Estimates, from a fitted model

ML-estimated band gap [eV]
Sc0.57V0.43N0.81O0.16, 0.71
Lu0.56Yb0.44VO4, 3.63
FeSb2O6, 1.27
La4IBr3O4, 5.09
Zn0.95Cd0.05S, 3.52
Li3N0.95P0.05, 2.19
BiOBr0.9I0.1, 2.29
KMgPO4, 7.43
Cs9BiTe6, 1.63
SbTeCl9, 2.60
Ce0.6La0.4N, 1.12
CaLa2MgO5, 5.20
SnGeS4 [I-4], 3.08
CaGd2Ti3O10, 3.48
NaHgPS4, 2.96
K3FeAs2O8, 2.45
In8S1.8Te13.2, 1.02
YZnAsO0.98S0.02, 1.92
K3SmBr6, 4.80
Y0.3Lu0.7H1.6O0.7, 2.97
ErPSe, 1.02
BaSn2O5, 3.46
Cu2HgF4, 2.58
RbTbSe4, 1.69